Estimates for ideal, clean interfaces

crystal  theory  work per unit area to separate the interface into two free surfaces [J/m2]
Nb$_{3}$Au (100) (Pm$\bar{3}$n) on top of Pt (100) (Fm$\bar{3}$m)  ML-predicted r²SCAN+rVV10  5.87
SrF$_{2}$ (110) (Fm$\bar{3}$m) on top of InN (11$\bar{2}$0) (P6$_{3}$mc)  ML-predicted r²SCAN+rVV10  0.66